Predictions of a model fitted to DFT for materials that may not exist (not simulated directly)

Compound; Space group; Theory; Result
Y3Ru2Ni; P4/mmm, #123; ML-r2SCAN meta-GGA; lowest plasma frequency 4.4 eV
AgPd5As; P4/mmm; ML-r2SCAN meta-GGA; mean sound speed 2.4 km/s